Task: estimate the ML-r²SCAN+rVV10 with HSE06 band edges result for the BiF₃ (010)/monoclinic ZrO₂ (110) heterointerface.
Answer: valence offset (film less substrate) -1.28 eV

Task: estimate the ML-r²SCAN+rVV10 with HSE06 band edges result for the PbCl₂ (100)/SnO₂ (100) heterointerface.
Answer: valence offset (film less substrate) 1.04 eV